Surrogate-model predictions for real and hypothetical materials (not calculations)

Compound & Functional & Remark & Predicted optical gap E$_{opt}$ from Tauc extrapolation [eV] \\
\hline
a-Mg$_{0.82}$Al$_{0.18}$O$_{x}$ & ML-r2SCAN with HSE06's shift & a learned potential made the glass; this method failed a lab check & 4.36 \\
amorphous silicon calcium oxynitride (Si$_{0.66}$Ca$_{0.34}$O$_{0.664}$N$_{0.664}$) & ML-r2SCAN with HSE06's shift & a learned potential made the glass; this method failed a lab check & 4.99 \\
amorphous Co67La33 oxynitride with 36% N & ML-r2SCAN with HSE06's shift & a learned potential made the glass; this method failed a lab check & 3.09 \\
a-Hf$_{0.52}$Se$_{0.17}$Te$_{0.17}$Ga$_{0.14}$ & ML-r2SCAN with HSE06's shift & a learned potential made the glass; this method failed a lab check & 2.28 \\
amorphous B57Al28Y15 oxide & ML-r2SCAN with HSE06's shift & a learned potential made the glass; this method failed a lab check & 6.75 \\
a-Se$_{0.58}$Ga$_{0.34}$In$_{0.08}$ & ML-r2SCAN with HSE06's shift & a learned potential made the glass; this method failed a lab check & 1.66 \\
a-S$_{0.65}$Se$_{0.29}$Sb$_{0.06}$ & ML-r2SCAN with HSE06's shift & a learned potential made the glass; this method failed a lab check & 1.87 \\
a-Ti$_{0.78}$Nb$_{0.17}$Zn$_{0.05}$O$_{x}$ & ML-r2SCAN with HSE06's shift & a learned potential made the glass; this method failed a lab check & 4.03 \\